Note: every value here is a machine-learned estimate of the named method's result; none was calculated or measured. Some random noise has been added.

For the Ag(111)/Mo-terminated Mo₃Si(001) (A15 type) stack with C at 1/3 monolayer coverage between the layers (remark: this method has passed no lab check, and failed one on pairs that react), the ML-r2SCAN+rVV10 impurity-modified work of separation is 2.0 J m⁻².
Question: For a single F interstitial where YSb meets Si(111) (remark: an idealized interface), what is the bulk-to-interface segregation energy in ML-DFT (r2SCAN)? Answer: -3.0 eV.
In this work, the pairing energy (neutral pair from neutral constituents, positive if bound) for a Sb atom occupying a C lattice site neighboring a Br atom occupying a C lattice site in 4H-SiC (P6_3mc) at the ML-hybrid DFT (HSE06) level is 0.40 eV.
Checked the ML-DFT (r2SCAN) work of separation after relaxation for a film of CuAu(101) on TaC(001) (rock salt type) with 12.6 S atoms per square nanometre at the interface (remark: not checked against measurements) and got 0.8 J m⁻².
With the ML-DFT (r2SCAN) functional, the energy of segregation (dopant at the optimal interface site minus dopant in the semiconductor) for an interstitial Nb atom where ZrAg (relaxed from COD 1509569) meets Si(001) (remark: an idealized interface) works out to about -2.5 eV.
The work of separation after relaxation for an interface holding C at an areal density of 7.0 nm^-2 between Tl(0001) and Ti-terminated Ti₂AlN(0001) (211 MAX type) (remark: this method has passed no lab check, and failed one on pairs that react), according to ML-r2SCAN+rVV10, is 1.6 J m⁻².
